Estimates for ideal, clean interfaces

As₂S₃ (010) (P2₁/c) covered by Mg₂Sn (111) (Fm3̄m) by surrogate r²SCAN+rVV10 → separation work 0.6 J/m^2
PtAl (110) (P2₁3) covered by BaNb₄O₆ (100) (P4/mmm) by surrogate r²SCAN+rVV10 → separation work 2.6 J/m^2
TiIr₃ (110) (Pm3̄m) covered by Ni (111) (Fm3̄m) by surrogate r²SCAN+rVV10 → separation work 4.4 J/m^2
YCu₅ (101̄0) (P6/mmm) covered by HfH₂ (101) (I4/mmm) by surrogate r²SCAN+rVV10 → separation work 2 J/m^2
Ba₂ZnBi₂ (110) (Ibam) covered by YB₄ (100) (P4/mbm) by surrogate r²SCAN+rVV10 (remark: this method failed a lab check: work of separation) → separation work 1.6 J/m^2
Pm-3m VRh3(100) on Fd-3m HfMo2(111) by surrogate r²SCAN+rVV10 → separation work 5.7 J/m^2
Ca (111) (Fm3̄m) covered by V₃Sb (110) (Pm3̄n) by surrogate r²SCAN+rVV10 → separation work 2.3 J/m^2
BaCu₂S₂ (100) (Pnma) covered by MnPd (101) (P4/mmm) by surrogate r²SCAN+rVV10 (remark: this method failed a lab check: work of separation) → separation work 2.2 J/m^2
Ru (101̄1) (P6₃/mmc) covered by Ir (111) (Fm3̄m) by surrogate r²SCAN+rVV10 → separation work 6.1 J/m^2
NbRh₃ (100) (Pm3̄m) covered by FePt (100) (P4/mmm) by surrogate r²SCAN+rVV10 → separation work 5.2 J/m^2
Hf₅Si₃ (0001) (P6₃/mcm) covered by Co₂FeAl (111) (Fm3̄m) by surrogate r²SCAN+rVV10 → separation work 4.3 J/m^2
CaF₂ (110) (Fm3̄m) covered by Li₂AgSb (110) (F4̄3m) by surrogate r²SCAN+rVV10 → separation work 0.9 J/m^2
TlCl (100) (Pm3̄m) covered by Ir₂Si (001) (Pnma) by surrogate r²SCAN+rVV10 (remark: this method failed a lab check: work of separation) → separation work 0.9 J/m^2
MoS₂ (0001) (P6₃/mmc) covered by TaC (100) (Fm3̄m) by surrogate r²SCAN+rVV10 (remark: this method failed a lab check: work of separation) → separation work 0.7 J/m^2
K₂PtCl₆ (111) (Fm3̄m) covered by TiW (111) (Fd3̄m) [bcc (111)] by surrogate r²SCAN+rVV10 (remark: this method failed a lab check: work of separation) → separation work 1.9 J/m^2
TlBiTe₂ (0001) (R3̄m) covered by HfTe₂ (0001) (P3̄m1) by surrogate r²SCAN+rVV10 (remark: this method failed a lab check: work of separation) → separation work 0.3 J/m^2